Estimated by a model fitted to DFT

cubic yttria (Ia-3), (Zr_Y–Zn_Y) defect complex by estimated HSE06 (remark: shallow levels aren't counted) → (2+/+) CTL below the CBM 5.03 eV
alpha-quartz GeO2 (P3121), Lu on Ge's site next to O on Ge's site by ML-estimated HSE06 (remark: shallow levels aren't counted) → (2−/3−) CTL below the CBM 0.48 eV
o-hafnia (Pca2_1), defect pair of vanadium at an interstitial site and a lanthanum-on-hafnium substitution by surrogate HSE06 (remark: shallow levels aren't counted) → (0/−) CTL below the CBM 1.73 eV
carbon (Fd-3m), (Se_C–Mg_C) defect complex by ML-predicted HSE06 (remark: shallow levels aren't counted) → (2+/+) CTL below the CBM 4.62 eV
ordered Hf0.5Zr0.5O2 (Pc), (Sc_Hf–Ca_Zr) defect complex, an ordered alloy by estimated HSE06 (remark: shallow levels aren't counted) → (0/−) CTL below the CBM 4.57 eV
wurtzite zinc oxide (P6_3mc), (Zn_i–Hf_Zn) defect complex by ML-predicted HSE06 (remark: shallow levels aren't counted) → (4+/2+) CTL below the CBM 0.53 eV
corundum (aluminum oxide), (N_i–Si_Al) defect complex by estimated HSE06 (remark: shallow levels aren't counted) → donor ionization energy (+/0) 5.03 eV
alpha-quartz silica (P3_221), (C_i–C_Si) defect complex by ML-estimated HSE06 (remark: shallow levels aren't counted) → (2+/+) CTL below the CBM 5.36 eV